Formula; Space group; System; Functional; Remark; Result
Ni3S8; R-3; -; ML-r2SCAN; -; modulus of rigidity 50 GPa
K2Mo4Se13; P43212; -; ML-r2SCAN; -; estimated energy gap 1.16 eV
Li₂ICl(001); P4/mmm; -; ML-r2SCAN; -; E_surf 0.12 J/m^2
AgPd₃ZnMg₃(112̄3); R3̄m; -; ML-r2SCAN; -; E_surf 1.22 J/m^2
copper zinc silicon selenide (Cu₂ZnSiSe₄); Pmn2₁; Li dopant on a Zn site (LiZn); ML-r²SCAN with HSE06 band edges; further charges may be stable; ε(-/0) − E_v 0.06 eV
SrPtAl₂; Cmcm; -; ML-r2SCAN; -; modulus of rigidity 38.5 GPa
Ni₂ZrSi(101̄0); P6₃/mmc; -; an ML model of the study of adsorption in HSE06+D4 (starting from r²SCAN's structures); -; energy of adsorption of CO from the D4-corrected HSE06 hybrid functional -2.48 eV
SrAgAsO₄(100); P2₁/m; from the bulk band edges; ML-r2SCAN; -; ionization potential (IP) 5.76 eV
CaAl₂Se₂S₂; Ama2; Ca monovacancy (VCa); ML-HSE06; further charges may be stable; ε(-/0) − E_v 0.89 eV
a-Al₅P₃₃Te₆₂; -; -; ML-r²SCAN+rVV10; a learned potential made the glass; mass density 4.88 g cm⁻³
Ga₃LaN₄; Cm; neutral La monovacancy (VLa), La-rich; ML-r2SCAN; -; E_f 6.83 eV
Rb₂SnGeP₂; Pmn2₁; -; ML-r²SCAN+rVV10; -; heat of formation -0.39 eV per atom
TiSi₂(111) (Fddd) on top of cubic C(100); -; -; ML-r²SCAN+rVV10 with HSE06 band edges; this method failed a lab check; Schottky barrier height for electrons 4.22 eV
Zr₆ZnGa₂; P6̄2m; -; ML-r2SCAN; -; plasma frequency ω_p 3.41 eV
magnesium diphosphate (Mg₂P₂O₇); P3̄; -; ML-r²SCAN+rVV10; -; heat of formation -2.78 eV per atom
InGaAs₂/a-Al₀.₈Si₀.₂O₁.₆ interface; -; -; ML-r²SCAN with hybrid band edges; "a learned potential made the glass; this method failed a lab check"; CBO (Al₀.₈Si₀.₂O₁.₆ minus InGaAs₂) 3.46 eV
TlTaF₆; Fm3̄m; -; ML-r2SCAN; -; effective mass of holes 1.42 m_0
monolayer α-In₂Se₃ (tetrahedral In down) on a Pb(111) electrode; -; -; ML-r²SCAN+rVV10; -; rigid work of separation 0.33 J/m^2
amorphous Mg36Si30Sc21Y13 oxide; -; -; ML-r2SCAN; a learned potential made the glass; estimated gap with tail states 4.31 eV
Ti5Ge3 on Ge(111); -; -; ML-r2SCAN; -; interface energy 0.94 J/m^2
monolayer α-In2Se3 (tetrahedral In down) on VN(100); -; -; ML-r²SCAN+rVV10; -; rigid work of separation 0.42 J/m^2
La3SbSiS7; P-3; Mg on La's site; ML-r²SCAN with HSE06 band edges; further charges may be stable; ε(-/0) − E_v 0.52 eV
AlNbO₄(201̄)/SrS₂(100), lattice match 2; -; -; ML-r²SCAN+rVV10; this method failed a lab check; work of separation (WoS) 0.81 J/m^2
interface between Sn(100) and AlN(112̄0); -; -; ML-r²SCAN+rVV10 with HSE06 band edges; -; Schottky barrier height for electrons 2.65 eV
Sn2Ge4Zr7; R-3m; neutral Ge vacancy, Ge-rich; ML-r²SCAN+rVV10; -; E_f 3.03 eV
interface of PbSnO₃ with Ba₀.₅Sr₀.₅Hf₀.₇₅Ti₀.₂₅O₃ on LaGaO₃(001); -; -; an ML model of a dielectric-dependent hybrid+SOC; this method failed a lab check; VBO (PbSnO₃ − Ba₀.₅Sr₀.₅Hf₀.₇₅Ti₀.₂₅O₃) 0.81 eV
GeS; F-43m; neutral Ge vacancy, Ge-rich; ML-r²SCAN+rVV10; -; E_f 0.21 eV
SrMgTe₂(101̄4); R3̄m; -; ML-r²SCAN+rVV10; -; ionization potential (IP) 4.80 eV
a-Zr₀.₇₇B₀.₂₃OxNy (N/(N+O) = 0.08); -; -; ML-r²SCAN+rVV10; a learned potential made the glass; elastic modulus (E) 127 GPa
Sc₃V₇Mo₇Ir₃C₁₆(202̄1); P6̄m2; -; ML-r2SCAN; -; E_surf 2.65 J/m^2
interface of β-Ga₂O₃ with β-Al₀.₇₅In₀.₂₅YO₃ on β-Al₁.₂₅In₀.₅Ga₀.₂₅O₃(2̄01); -; -; an ML model of a dielectric-dependent hybrid+SOC; this method failed a lab check; VBO (β-Ga₂O₃ − β-Al₀.₇₅In₀.₂₅YO₃) 0.07 eV
a-La₀.₇₄Si₀.₂₆O₁.₆₃; -; -; ML-r²SCAN+rVV10; a learned potential made the glass; formation energy per atom -3.59 eV per atom